compound & space group & theory & electronic contribution to the polarizability [Å³ per formula unit] \\
\hline
Ba2WCrO8 & P1 & ML-DFT (r2SCAN) & 21.1 \\
PtHfO₄ & I4₁md & ML-hybrid DFT (HSE06) & 10.5 \\
CuAlClS & I212121 & ML-DFT (r2SCAN) & 11.1 \\
Ca₂WMoO₈ & I-4 & ML-DFT (r2SCAN) & 17.5 \\
MgGaInTe₄ & P2₁ & ML-hybrid DFT (HSE06) & 38.1 \\
K3BeCl5 & I4/mcm & ML-hybrid DFT (HSE06) & 17.8 \\
BaMoF₅ & C2/c & ML-hybrid DFT (HSE06) & 8.9 \\
BaCuScTeS2 & Cmcm & ML-r2SCAN and r2SCAN+rVV10 & 23.7 \\
Tl₃Co₂F₇ & C2 & ML-r2SCAN+U and HSE06 & 19.5 \\
MgHPO₃ & Pc & ML-r2SCAN and r2SCAN+rVV10 & 5.22 \\
Ce₃N₄ & R-3m & ML-hybrid DFT (HSE06) & 19.1 \\
sodium tetrafluoroantimonate(III) & P2₁/c & ML-hybrid DFT (HSE06) & 6.8 \\
KZn₄As₃ & R-3m & ML-hybrid DFT (HSE06) & 30.2 \\
PbGaS₂Br & Cmcm & ML-hybrid DFT (HSE06) & 19.2 \\
RbUO₃Cl & P2₁/m & ML-hybrid DFT (HSE06) & 12.8 \\
HfAg₄PbF₁₀ & I4₁/amd & ML-DFT (r2SCAN) & 22.8 \\
Sr₂ZnTi₂O₇ & P-1 & ML-hybrid DFT (HSE06) & 19.0 \\
CaCoIrO₆ & P-31c & ML-r2SCAN and HSE06 & 18.7 \\
SrMgAsO₄ & Cmcm & ML-r2SCAN+U and HSE06 & 9.8 \\
MnZrO₃ & R-3 & ML-r2SCAN and r2SCAN+rVV10 & 7.9 \\
magnesium orthostannate & Cmmm & ML-DFT (r2SCAN) & 8.1 \\
Cs₄SnO₄ & P2₁/c & ML-r2SCAN and r2SCAN+rVV10 & 23.0 \\
Ti₂NbCo₂H₂O₉ & Pca2₁ & ML-r2SCAN+U+rVV10 and HSE06 & 22.1 \\
Fe₄O₃(VO₄)₂ & P-1 & ML-hybrid DFT (HSE06) & 29.3 \\
HgY₄S₇ & Cm & ML-hybrid DFT (HSE06) & 43.7 \\
Hf₂Re₃Ag₁₀I₁₂Br₁₈ & R-3 & ML-r2SCAN+rVV10 and HSE06 & 85 \\
PbFCl-type CeOBr & - & ML-r2SCAN+U and HSE06 & 8.0 \\
C₆H₆KLiO₇ & P-1 & ML-hybrid DFT (HSE06) & 16.5 \\
Ca₃AcCNCl₂ & Pnma & ML-hybrid DFT (HSE06) & 23.3 \\
Na(S₂)F₂ & C2 & ML-r2SCAN and r2SCAN+rVV10 & 9.3 \\
CsAg3Se2 & C2/m & ML-hybrid DFT (HSE06) & 24.9 \\
inverse spinel magnesium cobaltite & Imma & ML-DFT (r2SCAN) & 9.1 \\